Machine-learning estimates, not calculations

Q: What does ML-predicted DFT-HSE06 give for La migration by the vacancy mechanism in ZnS in F-43m (zinc-blende, on Zn's site, paired with a vacancy of Zn, charge -1)?
A: The migration barrier is 1.82 eV.

Task: estimate the ML-DFT-HSE06 result for the Cl_O–N_i center in zircon-type hafnium silicate (remark: shallow levels aren't counted).
Answer: transition level ε(-1/-3) measured from the VBM 6.81 eV

Q: What does ML-predicted DFT-HSE06 give for Be on Zr's site next to W on Zr's site in monoclinic ZrO2 in P21/c (remark: shallow levels aren't counted)?
A: The transition level ε(0/-1) measured from the VBM is 3.47 eV.

Q: What does ML-predicted DFT-HSE06 give for the Ag_Si–Ni_i center in 4H-silicon carbide (remark: shallow levels aren't counted)?
A: The transition level ε(-2/-3) measured from the VBM is 2.8 eV.

Task: estimate the ML-predicted DFT-HSE06 result for Mo on Ga's site next to N on As's site in zinc-blende GaAs in F-43m.
Answer: association energy (positive means attraction) for neutral defects 0.45 eV

Task: estimate the ML-DFT-r2SCAN result for Ag migration by the interstitial mechanism in Al2O3 in C2/m (θ-phase, charge +2).
Answer: migration barrier 0.44 eV

Q: What does estimated DFT-HSE06 give for the Ca_In–Zn_In center in bixbyite indium oxide in Ia-3, No. 206?
A: The association energy (positive means attraction) for (Ca_In–Zn_In)⁰ formed from Ca_In⁰ + Zn_In⁰ is 1.09 eV.

Task: estimate the ML-estimated DFT-HSE06 result for the Hf_Si–Sn_Si center in β-silicon nitride.
Answer: association energy (positive means attraction) for E_F at midgap -0.1 eV